Surrogate-model predictions

tetragonal TaBO₄(110)/tetragonal SmSF(001) interface
functional: estimated r2SCAN+rVV10
interfacial work of separation: 0.65 J/m2

P-3m1 HfTe2(0001) on Pnma GdAlO3(110)
functional: estimated r2SCAN+rVV10
remark: this method failed a lab check: work of separation
interfacial work of separation: 0.3 J/m2

W(111) [Im-3m]/monoclinic ZrTe₃(10-1) interface
functional: estimated r2SCAN+rVV10
interfacial work of separation: 2.5 J/m2

cubic Cu(100)/cubic PtSn₂(111) interface
functional: estimated r2SCAN+rVV10
interfacial work of separation: 1.9 J/m2

cubic Ni(100)/tetragonal MgAs₄(101) interface
functional: estimated r2SCAN+rVV10
remark: this method failed a lab check: work of separation
interfacial work of separation: 2.52 J/m2

cubic FeRh(100)/orthorhombic CaTi₂O₄(001) interface
functional: estimated r2SCAN+rVV10
interfacial work of separation: 2.64 J/m2

cubic KF(100)/cubic CdF₂(110) interface
functional: estimated r2SCAN+rVV10
interfacial work of separation: 0.85 J/m2

tetragonal CuAu(101)/cubic Ta(110) interface
functional: estimated r2SCAN+rVV10
interfacial work of separation: 4.05 J/m2

cubic TiW(110) [bcc (110)]/cubic Cu(111) interface
functional: estimated r2SCAN+rVV10
interfacial work of separation: 4.01 J/m2

Pnma BaBr2(001) on Pmc21 ScAlN2(010) [wurtzite (10-10)]
functional: estimated r2SCAN+rVV10
interfacial work of separation: 0.97 J/m2

cubic Nb₃Pt(111)/cubic Al(111) interface
functional: estimated r2SCAN+rVV10
interfacial work of separation: 4.02 J/m2

hexagonal La₁₀Si₈O₃(10-10)/cubic ScPt₃(111) interface
functional: estimated r2SCAN+rVV10
interfacial work of separation: 3.07 J/m2

rhombohedral NaErS₂(10-14)/orthorhombic CoAsS(100) interface
functional: estimated r2SCAN+rVV10
interfacial work of separation: 0.74 J/m2

cubic CdSe(111)A/rhombohedral Cr₂O₃(0001) interface
functional: estimated r2SCAN+rVV10
interfacial work of separation: 0.79 J/m2

cubic Pd₁₃Te₃(111)/cubic Na₂Te(111) interface
functional: estimated r2SCAN+rVV10
remark: this method failed a lab check: work of separation
interfacial work of separation: 1.09 J/m2

C-terminated Ti₃AlC(111) (antiperovskite type) covered by Rh(001)
functional: estimated r2SCAN+rVV10
remark: this method has passed no lab check, and failed one on pairs that react
interfacial work of separation: 5.68 J/m2